BaCa₇Mg₈Ge₈ (space group I4/mmm) by ML-r2SCAN => average sound velocity 3.68 km/s
PaO₂F (space group Cc) by ML-r2SCAN => effective mass of holes in the c direction 1.52 m0
Ca₃Si₂Ni₃GeO₁₂ (space group P1) by ML-r²SCAN+U => θ_D 535 K
Ca3Ge2Sb3AsP2 (space group C2) by ML-r2SCAN => infrared intensity sum 3290 km/mol